Neural-network predictions for real and hypothetical materials (not simulated directly):

When the (11-20) surface plane of rhombohedral ordered InAs0.6P0.4 (R3m, no. 160) (from the bulk band edges) is calculated with ML-r²SCAN+rVV10, the E_vac − E_VBM is 5.08 eV.
We ran ML-HSE on the (100) surface plane of orthorhombic Al2Ba4Ga2S6Se6Sn (Pba2, no. 32) (from the bulk band edges) and found that its E_vac − E_VBM is 5.84 eV.
We ran ML-r²SCAN on the (10-10) surface plane of trigonal Ga3Mg3O14Si2Ta (P321, no. 150) (from the bulk band edges) and found that its E_vac − E_VBM is 8.38 eV.
We ran ML-r²SCAN+U on the (100) surface plane of tetragonal F6Sb2V (P4_2/mnm, no. 136) (from the bulk band edges) and found that its E_vac − E_VBM is 4.80 eV.
We ran ML-r²SCAN on the (11-1) surface plane of triclinic As2CuMg2O8 (P-1, no. 2) (from the bulk band edges) and found that its E_vac − E_VBM is 7.40 eV.
We ran ML-HSE on the (111) surface plane of orthorhombic Al2Ca4O7 (Cmce, no. 64) (from the bulk band edges) and found that its E_vac − E_VBM is 5.29 eV.
When the (041) surface plane of orthorhombic Lu2NiO5 (Cmcm, no. 63) (from the bulk band edges) is calculated with ML-r²SCAN+U, the E_vac − E_VBM is 6.03 eV.
When the (102) surface plane of monoclinic Ba3OSSe (P2_1/m, no. 11) (from the bulk band edges) is calculated with ML-HSE, the E_vac − E_VBM is 4.38 eV.
When the (001) surface plane of monoclinic MgScTe4Y (P2/m, no. 10) (from the bulk band edges) is calculated with ML-HSE, the E_vac − E_VBM is 4.99 eV.
We ran ML-HSE on the (010) surface of Li2MnSiO4(O2) (P21/m) (from the bulk band edges) and found that its E_vac − E_VBM is 7.74 eV.
We ran ML-HSE on the (10-12) surface plane of hexagonal LuO3Sc (P6_3/mmc, no. 194) (from the bulk band edges) and found that its E_vac − E_VBM is 7.04 eV.
We ran ML-HSE on the (10-1) surface of LiMg2AgO3 (C2/m) (from the bulk band edges) and found that its E_vac − E_VBM is 5.13 eV.
When the (010) surface plane of monoclinic FeLi2O4Ti (Cc, no. 9) (from the bulk band edges) is calculated with ML-r²SCAN, the E_vac − E_VBM is 3.71 eV.
We ran ML-r²SCAN on the (010) surface plane of monoclinic B2Bi2K2O7 (P2_1/c, no. 14) (from the bulk band edges) and found that its E_vac − E_VBM is 5.37 eV.
When the (102) surface plane of orthorhombic AlGaMgS4 (Pnma, no. 62) (from the bulk band edges) is calculated with ML-HSE, the E_vac − E_VBM is 7.55 eV.
When the (100) surface of CuGa2SbTe2 (I-4m2) (from the bulk band edges) is calculated with ML-r²SCAN, the E_vac − E_VBM is 4.55 eV.
We ran ML-r²SCAN on the (001) surface of Sr6PN2F3 (C2/m) (from the bulk band edges) and found that its E_vac − E_VBM is 2.56 eV.
We ran ML-r²SCAN on the (102) surface plane of tetragonal BeS2Zn (I-42d, no. 122) (from the bulk band edges) and found that its E_vac − E_VBM is 6.50 eV.
When the (110) surface plane of triclinic Nb2Se9 (P-1, no. 2) (from the bulk band edges) is calculated with ML-r²SCAN+rVV10, the E_vac − E_VBM is 5.01 eV.
We ran ML-HSE on the (112) surface plane of orthorhombic AmF6K2 (Immm, no. 71) (from the bulk band edges) and found that its E_vac − E_VBM is 8.60 eV.
We ran ML-r²SCAN+rVV10 on the (132) surface plane of tetragonal AlCuGeP4Si (I-4, no. 82) (from the bulk band edges) and found that its E_vac − E_VBM is 5.36 eV.
We ran ML-HSE on the (01-12) surface plane of rhombohedral B2MgO6Ru (R-3, no. 148) (from the bulk band edges) and found that its E_vac − E_VBM is 7.57 eV.
We ran ML-HSE on the (100) surface of MgNb2N4 (Cmcm) (from the bulk band edges) and found that its E_vac − E_VBM is 6.32 eV.
We ran ML-HSE on the (10-2) surface plane of monoclinic ordered Sr0.5Ba0.5F2 (C2/m, no. 12) (from the bulk band edges) and found that its E_vac − E_VBM is 8.64 eV.